Formula  Theory  Remark  Result
amorphous Ni59Zr41 oxynitride with 71% N  ML-r2SCAN+rVV10  a learned potential made the glass  formation energy relative to the pure elements -1.3 eV/atom
LaZn4 on 6H-SiC(000-1)  ML-r2SCAN meta-GGA  -  interfacial energy per unit area (γ_int) 1.7 J m-2